Approximate values from a learned model for materials that may not exist (not simulated directly)

At the ML-r²SCAN+U level, Nb₂CrO₆ (space group P2/c) shows a log-log slope of magnetic moment versus volume of 0.21.

At the ML-r²SCAN+U level, CuScAsO₆ (space group P4₂nm) shows a log-log slope of magnetic moment versus volume of 0.75.

According to ML-r2SCAN, LaMnGa₅ (space group P4/mmm) has a log-log slope of magnetic moment versus volume of 0.96.

At the ML-r2SCAN level, KCr₅Te₈ (space group C2/m) shows a log-log slope of magnetic moment versus volume of 0.40.

According to ML-r2SCAN, Ni₅Al₆ (space group Immm) has a log-log slope of magnetic moment versus volume of 3.76.

According to ML-r2SCAN, Y₄FeCoSi₄ (space group Pm) has a log-log slope of magnetic moment versus volume of 1.15.

According to ML-r2SCAN, Sc₆Cu₅Pd (space group Cmmm) has a log-log slope of magnetic moment versus volume of 0.56.

At the ML-r2SCAN level, CsEuSe2 (space group R-3m) shows a log-log slope of magnetic moment versus volume of 0.14.

At the ML-r2SCAN level, CePt2B2 (space group Fddd) shows a log-log slope of magnetic moment versus volume of 0.85.

According to ML-r2SCAN, NiSi₄Zn₂Ge (space group P4/mmm) has a log-log slope of magnetic moment versus volume of 2.63.

According to ML-r²SCAN+U, pyrochlore Sc₂Mn₂O₇ has a log-log slope of magnetic moment versus volume of 0.54.

At the ML-r²SCAN+U level, Na3CrO4 (space group Fmm2) shows a log-log slope of magnetic moment versus volume of 0.10.

According to ML-r2SCAN, Mo₃Rh₃C (space group Fd3̄m) has a log-log slope of magnetic moment versus volume of 6.99.

At the ML-r²SCAN+U level, ZnVO₃ (space group I4/mcm) shows a log-log slope of magnetic moment versus volume of 0.34.

According to ML-r²SCAN+U, Zn2HgV3(PO4)6 (space group P1) has a log-log slope of magnetic moment versus volume of 0.15.

At the ML-r2SCAN level, GaCuPt3Rh8S16 (space group I-4) shows a log-log slope of magnetic moment versus volume of 3.20.

At the ML-r²SCAN+U level, CaCuZnF6 (space group P42nm) shows a log-log slope of magnetic moment versus volume of 0.03.

According to ML-r2SCAN, LuPtCu (space group Imma) has a log-log slope of magnetic moment versus volume of 1.55.

At the ML-r2SCAN level, Nd₅Ru₂O₁₂ (space group C2/m) (remark: 4f moments left out) shows a log-log slope of magnetic moment versus volume of 0.21.

At the ML-r2SCAN level, Hf₃Ti₄In₂FeCo₂ (space group Cmcm) shows a log-log slope of magnetic moment versus volume of 5.12.

According to ML-r2SCAN, MnSn₂V₈WO₂₈ (space group P1̄) has a log-log slope of magnetic moment versus volume of 0.00.

At the ML-r²SCAN+U level, In₂NiNbO₈ (space group Cmmm) shows a log-log slope of magnetic moment versus volume of 1.35.

At the ML-r2SCAN level, C15 GdRh₂ shows a log-log slope of magnetic moment versus volume of 0.15.

At the ML-r2SCAN level, MnNb₅S₈ (space group F4̄3m) shows a log-log slope of magnetic moment versus volume of 0.52.